rhombohedral Al₂O₃(011̄2)/hexagonal ZrB₂(101̄1) interface / ML-r2SCAN+rVV10 (remark: this method failed a lab check) / work of separation per unit area 1.7 J m⁻²
bcc Cr(111)/cubic RuAl(111) interface / ML-r2SCAN+rVV10 (remark: this method failed a lab check) / work of separation per unit area 5.5 J m⁻²
C2/c Pd5B2(11-1) on Fm-3m SrTe(100) / ML-r2SCAN+rVV10 (remark: this method failed a lab check) / work of separation per unit area 1.3 J m⁻²
antiperovskite Na₃OCl(110)/LaO₃(101) (P2₁/m) interface, fit 2 / ML-r2SCAN+rVV10 (remark: this method failed a lab check) / work of separation per unit area 0.8 J m⁻²
Pm-3m KMgF3(100) on P-3m1 TiS2(0001) / ML-r2SCAN+rVV10 (remark: this method failed a lab check) / work of separation per unit area 0.3 J m⁻²
cubic PdCu₃(100)/cubic TaC(100) interface / ML-r2SCAN+rVV10 (remark: this method failed a lab check) / work of separation per unit area 2.7 J m⁻²
rhombohedral MnTiO₃(011̄2)/fcc Pd(100) interface / ML-r2SCAN+rVV10 (remark: this method failed a lab check) / work of separation per unit area 1.9 J m⁻²
cubic Fe(110)/orthorhombic MgGeN₂(010) interface / ML-r2SCAN+rVV10 (remark: this method failed a lab check) / work of separation per unit area 2.5 J m⁻²
tetragonal AgGaS₂(103)/X₁-La₂SiO₅(100) interface / ML-r2SCAN+rVV10 (remark: this method failed a lab check) / work of separation per unit area 1.0 J m⁻²
perovskite Ti₃AlC(100)/fcc Al(100) interface / ML-r2SCAN+rVV10 (remark: this method failed a lab check) / work of separation per unit area 3.0 J m⁻²
rhombohedral CaPdF₆(112̄0)/tetragonal Hf₃Ge₂(100) interface / ML-r2SCAN+rVV10 (remark: this method failed a lab check) / work of separation per unit area 5.9 J m⁻²
hexagonal TaB₂(0001)/cubic GaAs(110) interface / ML-r2SCAN+rVV10 (remark: this method failed a lab check) / work of separation per unit area 3.0 J m⁻²